Machine-learning estimates, not calculations

Q: What does ML-estimated r2SCAN+rVV10 give for a LaSe(100)/Ni₂In₃(011̄1) junction?
A: The work of separation is 1.3 J/m².

Q: What does ML-estimated r2SCAN+rVV10 give for a MgCu₂(100)/NbGa₃(101) junction?
A: The work of separation is 2.9 J/m².

Task: estimate the ML-estimated r2SCAN+rVV10 result for Pm-3n W(100) on I4/mcm Zr2Ni(101).
Answer: work of separation 4.8 J/m²